Machine-learning estimates, not calculations

C2/m Ni3Sn4(100) on Pm-3m YPd3(111)
functional: ML-r²SCAN+rVV10
interface separation energy: 2.7 J m⁻²

P63/mmc Pt2Si3(0001) on Fm-3m La(111)
functional: ML-r²SCAN+rVV10
interface separation energy: 3.61 J m⁻²

Y5Si3(0001)/hexagonal C(0001)
functional: ML-r²SCAN+rVV10
interface separation energy: 1.03 J m⁻²

Nb3Sn(100)/Ba2ZrO4(001)
functional: ML-r²SCAN+rVV10
remark: this method failed a lab check: work of separation
interface separation energy: 1.4 J m⁻²

P42/mnm MoO2(100) on Fd-3m Bi2Ir2O7(100)
functional: ML-r²SCAN+rVV10
interface separation energy: 1.1 J m⁻²

P6/mmm TiB2(0001) on Pm-3m NdZn(111)
functional: ML-r²SCAN+rVV10
interface separation energy: 4.45 J m⁻²

P42/mnm RuO2(110) on Fm-3m KI(110)
functional: ML-r²SCAN+rVV10
remark: this method failed a lab check: work of separation
interface separation energy: 0.59 J m⁻²

Pm-3m ScPt3(100) on I4/mmm Pt2Si(100)
functional: ML-r²SCAN+rVV10
interface separation energy: 3.65 J m⁻²

NdCuS2(001)/Na2HgO2(110)
functional: ML-r²SCAN+rVV10
interface separation energy: 0.65 J m⁻²

KTbS2(10-14)/BaH2(100)
functional: ML-r²SCAN+rVV10
interface separation energy: 0.87 J m⁻²

Ta5Si3(110)/FeSn(10-10)
functional: ML-r²SCAN+rVV10
interface separation energy: 3.63 J m⁻²

Nb(110)/NaBiO3(0001)
functional: ML-r²SCAN+rVV10
remark: this method failed a lab check: work of separation
interface separation energy: 6.77 J m⁻²

P4/mmm NbRu(111) on I4/mmm Tb2O2Te(101)
functional: ML-r²SCAN+rVV10
remark: this method failed a lab check: work of separation
interface separation energy: 2.12 J m⁻²

Pm-3m RuAl(111) on P63/mmc V2AlC(0001)
functional: ML-r²SCAN+rVV10
interface separation energy: 5.34 J m⁻²

LaSe(100)/tetragonal PbTiO3(210)
functional: ML-r²SCAN+rVV10
remark: this method failed a lab check: work of separation
interface separation energy: 1.94 J m⁻²

Pm(0001)/Pd(111)
functional: ML-r²SCAN+rVV10
interface separation energy: 4.36 J m⁻²

Ti4O5(100)/Ru5Si3(100)
functional: ML-r²SCAN+rVV10
interface separation energy: 3.67 J m⁻²

LaPb3(100)/LaSn3(100)
functional: ML-r²SCAN+rVV10
interface separation energy: 1.77 J m⁻²

Pm-3m PrCd(110) on Cmcm YGe3(010)
functional: ML-r²SCAN+rVV10
interface separation energy: 2.31 J m⁻²

TmAu(110)/SrCO3(101)
functional: ML-r²SCAN+rVV10
remark: this method failed a lab check: work of separation
interface separation energy: 1.07 J m⁻²

Ta2Ni(101)/TiN(100)
functional: ML-r²SCAN+rVV10
interface separation energy: 3.34 J m⁻²

A15 W(100)/BaSe3(001)
functional: ML-r²SCAN+rVV10
remark: this method failed a lab check: work of separation
interface separation energy: 3.05 J m⁻²

Pb(001)/N-terminated ε-TaN-type TaN(11−21) interface
functional: ML-r²SCAN+rVV10
remark: this method has passed no lab check, and failed one on pairs that react
work of interfacial separation per unit area: 1.12 J m⁻²

NbSe2(0001)/Li2PdO2(011)
functional: ML-r²SCAN+rVV10
remark: this method failed a lab check: work of separation
interface separation energy: 0.52 J m⁻²

Cu(001)/TaN-terminated Ta2N(10−11) interface
functional: ML-r²SCAN+rVV10
remark: this method has passed no lab check, and failed one on pairs that react
work of interfacial separation per unit area: 2.67 J m⁻²

Re(0001) on TaN-ended Ta2N(10−11) (ε-Fe2N structure)
functional: ML-r²SCAN+rVV10
remark: this method has passed no lab check, and failed one on pairs that react
work of interfacial separation per unit area: 3.67 J m⁻²

Ni3N(0001)/CaF2(111)
functional: ML-r²SCAN+rVV10
remark: this method failed a lab check: work of separation
interface separation energy: 0.61 J m⁻²

Sc5Si3(10-10)/TiGa3(001)
functional: ML-r²SCAN+rVV10
interface separation energy: 2.78 J m⁻²

hexagonal NbN(10-10)/Sb2Se3(101)
functional: ML-r²SCAN+rVV10
remark: this method failed a lab check: work of separation
interface separation energy: 0.32 J m⁻²

hexagonal La(0001)/SrV2O6(001)
functional: ML-r²SCAN+rVV10
remark: this method failed a lab check: work of separation
interface separation energy: 2.18 J m⁻²

SrPd5(11-21)/V3S(101)
functional: ML-r²SCAN+rVV10
interface separation energy: 3.71 J m⁻²

Ta3Al2C(100)/Hf3Si2(100)
functional: ML-r²SCAN+rVV10
interface separation energy: 5.12 J m⁻²